ML-r2SCAN predicts that BaSrZn2Co4Te10 (I4/mcm) has a maximum phonon wavenumber of 242 cm-1.